Machine-learning estimates, not calculations

Crystal & Theory & Ideal work of separation (W$_{sep}$) [J/m2] \\
\hline
Fm-3m NaI(100) on P-3m1 SrZn2P2(10-11) & estimated r2SCAN+rVV10 & 0.3 \\
Pd$_{2}$Si(11$\bar{2}$1) [P$\bar{6}$2m] deposited on Mg(0001) [P6$_{3}$/mmc] & estimated r2SCAN+rVV10 & 2.3 \\
F-43m LiAlSi(110) on Fddd Ag2SO4(011) & estimated r2SCAN+rVV10 & 1.9 \\
Cu$_{3}$Au(110) [Pm$\bar{3}$m] deposited on Cr$_{2}$AlC(0001) [P6$_{3}$/mmc] & estimated r2SCAN+rVV10 & 3.7 \\